Approximate values from a learned model for possibly hypothetical materials (not first-principles results):

compound; space group; system; method; remark; result
Hf5Si3; I4/mcm, no. 140; -; ML-r²SCAN; -; ρ(300 K) 67 μΩ-cm
K2CeBr6; C2/m, no. 12; -; ML-r2SCAN+rVV10; -; hole effective mass 3.3 m₀
(111) FeNi2Rh5 surface; I4/mmm, no. 139; -; an ML model of the study of adsorption in HSE06+D4 (starting from r2SCAN+rVV10's structures); -; O adsorption energy (HSE06+D4) 0.02 eV
C16H6AuCuF10N2; P1, no. 1; -; ML-r2SCAN+rVV10; -; formation energy per atom -0.51 eV atom⁻¹
non-crystalline Ga51Se24Ge16Te9; -; -; ML-r2SCAN+rVV10; a learned potential made the glass; formation energy -0.23 eV atom⁻¹
zirconium(IV) nitride (Zr3N4); I-43d, no. 220; point defect Ga_Zr; ML-r2SCAN with HSE06 band edges; further charges may be stable; trap level Et − Ev (−/0) 0.00 eV
Cu2MgSiTe3S; Cm, no. 8; point defect P_Si; ML-HSE; further charges may be stable; trap level Et − Ev (0/+) 0.80 eV
Ru(0001) on a TiO2-terminated cubic perovskite-structured BaTiO3(001) substrate; -; -; ML-r2SCAN+rVV10 with HSE06 band edges; -; n-SBH 0.16 eV
Cmcm CaTi2O4(001) on Fm-3m Fe3Al(110); -; -; ML-r2SCAN+rVV10; this method failed a lab check; W_sep 2.25 J/m^2
(100) LaCuBi2 surface; P4/nmm, no. 129; -; ML-r2SCAN+rVV10; -; work function Φ 3.79 eV
Cs3Th6Co4Te12S3; P63/mmc; -; ML-r²SCAN; without LO-TO splitting; maximum zone-center phonon frequency (no LO-TO splitting) 324 1/cm
Ir(001) on a Sr-terminated cubic perovskite-structured SrMoO3(001) substrate; -; -; ML-r2SCAN+rVV10; this method failed a lab check; W_sep 2.02 J/m^2
In0.3125Ga0.6875As0.125Sb0.875/InAs, pseudomorphic on InAs(110); -; -; ML-HSE06 + spin-orbit coupling; this method failed a lab check; VBO (first layer relative to the second layer) 0.67 eV
ordered Ba0.6Sr0.4Zn2TeSe2; Cm, no. 8; -; ML-r2SCAN+rVV10; -; formation energy per atom -1.21 eV atom⁻¹
(201) ordered HfSe0.5S1.5 surface; C2/m, no. 12; from the bulk band edges; ML-r2SCAN+rVV10; -; E_vac − E_VBM 6.33 eV
(110) YNiN surface; F-43m, no. 216; from the bulk band edges; ML-r²SCAN; -; E_vac − E_VBM 3.11 eV
K10TaAu2Br12; P21/c, no. 14; -; ML-r2SCAN+rVV10; -; hole effective mass 9.3 m₀
Sr2InSbO6; C2, no. 5; -; ML-r²SCAN; -; estimated band gap 2.52 eV
apatite-type Pb5(AsO4)3Cl; -; samarium incorporated on the chlorine sublattice, in the growth regime where the defect forms most readily; ML-r2SCAN with HSE06 band edges; further charges may be stable; formation energy (EF = Eg/2) 2.75 eV
CoSbO2F2; C2/c, no. 15; -; ML-r2SCAN+U and PBEsol+U; -; electronic part of the relative permittivity (εel) 4.41
V4Ti2N3C3; C2/c, no. 15; -; ML-r²SCAN; -; unscreened plasma frequency 3.59 eV
cadmium metatantalate (CdTa2O6); Pnma, no. 62; (001) face; ML-r2SCAN+rVV10; -; E_vac − E_VBM 7.08 eV
Ba4ZrO6; R-3c, no. 167; -; ML-r²SCAN; -; direction-averaged coefficient of linear thermal expansion (CLTE) at room temperature 13.0 10⁻⁶/K
non-crystalline B2O3-SiO2-ZrO2 (molar ratio 43.9:31.7:24.5); -; -; ML-r²SCAN; a learned potential made the glass; low-frequency dielectric constant 5.56